Estimates, from a fitted model

Thanks — so Cs3Cr2Ga3Cl18 has an ML-estimated melting point of 435 kelvins, right?
Chapter 3 focuses on Rb3BiBr6 (Fm-3m), with an ML-estimated melting point of 826 K.